Estimates, from a fitted model

Table. ML-estimated T_m [K].
Yb3Fe5O12 is 1924
holmium(III) telluride (space group Pnma) is 1815
Te4CuBi2 is 820
Br9CdHo2Rb is 876
H9C6Cl10 is 223
NaPt3F13 is 624
TbSb2 is 1548
Cu2SbRh is 1264
NaAl(SeO4)2 is 896
Y4In3 is 1529
CIO is 454
Dy1.9Y0.1O3 is 2549
Sc2Pd is 1547
SbBr5 is 317
Cd2BiAsO6 is 1240
K3Sb2I9 is 772
RbAl2 is 895
AlS2Tl is 1148
HgFe2S3 (space group P-3m1) is 1173
Cs3PrNiCl8 is 1023
CsGdSe2 is 1696
Br3SV is 522
HgSm is 1466
Ba2HoAg5S6 is 1390
Sr3In2As4 (space group C2/c) is 1461
Cd3Cr2I12 is 715
NiClO2 is 913
K3GdBr6 is 949
KPd is 835
Fe2Ti5 (space group P63/mmc) is 1472
SrSm6Br2O15 is 1825
Rb2Li2ZnF6 is 898